Machine-learned estimates follow: all values approximate what the named method would give, and none is a calculation or measurement. Some random noise has been added.

If you need the E_b for neutral defects (positive means attraction) for a Cu–C defect pair (Cu_Ti–C_O) in antiferrodistortive SrTiO3, ML-predicted HSE gives 2.7 eV.
ML-predicted r²SCAN solute segregation energy (energy with the dopant at its preferred interface site less that with it in the semiconductor) for a single Pt interstitial at the interface of Si (110) with an overlayer of Zn (hcp) (remark: an idealized interface): about -2.3 eV.
According to ML-predicted r²SCAN, the dopant segregation energy (best interface site relative to the semiconductor interior, negative if the interface is preferred) for interstitial Na at the interface of EuSi2 (ThSi2 type) on Ge (110) (remark: an idealized interface) equals -1.8 eV.
ML-predicted r²SCAN | As on a host lattice site in the interfacial region of ErSi/SiGe (100) (remark: an idealized interface) | minimum segregation energy (interface minus semiconductor interior, at the most favourable site) | about -2.17 eV
Using ML-predicted r²SCAN, we find that the bulk-to-interface transfer energy (dopant energy at the best interface site minus that in the semiconductor) for an extra Ni atom between lattice sites at the interface between Hf5Si3 (Mn5Si3 type) and Ge (111) (remark: an idealized interface) is -1.65 eV.
